Task: estimate the ML-r²SCAN result for Rb2PoOF4 [Cmcm].
Answer: r²SCAN energy gap without spin-orbit interaction 5.0 eV

Task: estimate the ML-r²SCAN result for La14H22N8P2S2 [P-1].
Answer: r²SCAN energy gap without spin-orbit interaction 1.2 eV

Q: What does ML-r²SCAN give for BeGeAsSb [Cc]?
A: The r²SCAN energy gap without spin-orbit interaction is 0.5 eV.

Task: estimate the ML-r²SCAN result for C7H10S2 [Fdd2].
Answer: r²SCAN energy gap without spin-orbit interaction 3.9 eV

Task: estimate the ML-r²SCAN result for Cs3TaSe4 [I-43m].
Answer: r²SCAN energy gap without spin-orbit interaction 2.8 eV

Task: estimate the ML-r²SCAN result for K2SiOSe2 [C2/m].
Answer: r²SCAN energy gap without spin-orbit interaction 3.3 eV

Q: What does ML-r²SCAN give for Rb2CdGeTe4 [I-42m]?
A: The r²SCAN energy gap without spin-orbit interaction is 0.9 eV.

Q: What does ML-r²SCAN give for VLaO4 [P1]?
A: The r²SCAN energy gap without spin-orbit interaction is 3.6 eV.